Calculated results with some random noise added

Formula & Case & Method & Remark & Binding energy (positive if they attract) (Mg_Hf(0) + Ta_Hf(+1) → Mg_Hf–Ta_Hf(+1)) [eV] \\
\hline
monoclinic HfO2 & one Ta atom in place of a host Hf atom in the first coordination shell of a single Mg atom replacing Hf & approximate HSE06 & the host may rearrange around Mg_Hf–Ta_Hf(+1) & 0.01 \\